Estimated by a model fitted to DFT

estimated HSE06 predicts that a complex of an Al_Hf substitution and an O_i interstitial in monoclinic HfO2 (remark: shallow levels aren't counted) has a transition level above valence band (-1/-3) of 2.78 eV.

estimated HSE06 gives a single Be atom replacing Zr directly beside one Ti atom in place of a host Zr atom in baddeleyite (ZrO2) (remark: shallow levels aren't counted) a ε(+3/+2) above the valence band maximum of 0.15 eV.

ML-estimated HSE06 gives N occupying one O site paired with Be substituting for Ge at nearest-neighbour distance in α-quartz GeO2 (space group P3121) (remark: shallow levels aren't counted) a +1/0 ionization level above the VBM of 2.32 eV.

ML-predicted HSE06 gives Si substituting for Al in the first coordination shell of an extra Co atom between lattice sites in theta-Al2O3 (space group C2/m) (remark: shallow levels aren't counted) a position of the +3/+2 level above the VBM of 1.78 eV.

surrogate HSE06 predicts that the Sc_Si substitutional defect paired with an extra Co atom between lattice sites at nearest-neighbour distance in 4H-SiC (remark: shallow levels aren't counted) has a transition level above valence band (0/-1) of 2.95 eV.